Rough figures, taken from calculations and perturbed at random

1. zinc-blende GaAs [F-43m], Si_As substitution paired with substitutional silicon on the gallium sublattice: approximate HSE06 binding energy of the 0 complex 0.54 eV
2. θ-Al2O3, complex of a Ga atom occupying an Al site and substitutional N on the O sublattice: approximate HSE06 ε(+3/+1) referenced to the valence band edge 0.26 eV
3. monoclinic HfO2, Ba on Hf's site next to interstitial H: approximate HSE06 (remark: the host may rearrange around Ba_Hf–H_i(+1)) ε(+1/-1) above the valence band maximum 1.19 eV
4. SiGe, ordered as zinc blende (the real alloy is random), B on Si's site next to a vacancy of Si: approximate HSE06 (remark: B_Si–v_Si(+1) can rearrange into a lower defect; B_Si–v_Si can rearrange into a lower defect; B_Si(-1) can rearrange into a lower defect) fixed-charge binding energy for B_Si(-1) + v_Si(+1) + h⁺ → B_Si–v_Si(+1) 0.57 eV
5. bromellite (BeO), interstitial H beside F replacing an O atom: approximate HSE06 binding energy (positive if they attract) (F_O(+1) + H_i(+1) → F_O–H_i(+2)) -0.42 eV
6. rutile SnO2 [P42/mnm], interstitial H atom with the V_O defect as its nearest neighbour: approximate HSE06 fixed-charge binding energy (q = +3) -0.35 eV
7. rock-salt MgO, P in interstitial configuration in the +3 charge state: approximate r2SCAN long-range migration barrier (in all three dimensions) 1.83 eV
8. 4H-SiC [P63mc], scandium substituting for silicon beside substitutional chlorine on the carbon sublattice: approximate HSE06 defect-pair binding energy for Cl_C(+2) + Sc_Si(-1) → Cl_C–Sc_Si(+1) 1.37 eV